# Machine-learning estimates for materials that may not exist (not first-principles results)

Calculations on Ba2RhPd3Sb4 (P-4m2) with ML-r2SCAN meta-GGA yield a ħω of the lowest plasmon of 12 eV.

Calculations on Zn6Mn4Sr (P-6m2) with ML-r2SCAN meta-GGA yield a ħω of the lowest plasmon of 13 eV.

With ML-r2SCAN meta-GGA, we obtain for Co3RhZr4 (Cmcm) a ħω of the lowest plasmon of 15 eV.

With ML-r2SCAN meta-GGA, we obtain for Al4ZrCa (F-43m) a ħω of the lowest plasmon of 15 eV.

With ML-r2SCAN meta-GGA, we obtain for Sr6La2Sc4Pd3Au (P-6m2) a ħω of the lowest plasmon of 9 eV.

With ML-r2SCAN meta-GGA, we obtain for GaCu2Sr2 (C2/c) a ħω of the lowest plasmon of 10 eV.

With ML-r2SCAN meta-GGA, we obtain for MnRuFeP (F-43m) a ħω of the lowest plasmon of 22 eV.

With ML-r2SCAN meta-GGA, we obtain for BaCaMg2Pd (P4/mmm) a ħω of the lowest plasmon of 9 eV.

Calculations on PdPtZn4 (C2/m) with ML-r2SCAN meta-GGA yield a ħω of the lowest plasmon of 14 eV.

With ML-r2SCAN meta-GGA, we obtain for Y3Ti2Fe4 (C2/m) a ħω of the lowest plasmon of 13 eV.

Calculations on Au2Ir3Mn (Pmma) with ML-r2SCAN meta-GGA yield a ħω of the lowest plasmon of 22 eV.

Calculations on TaAlTe5 (Cmcm) with ML-r²SCAN+rVV10 yield a ħω of the lowest plasmon of 18 eV.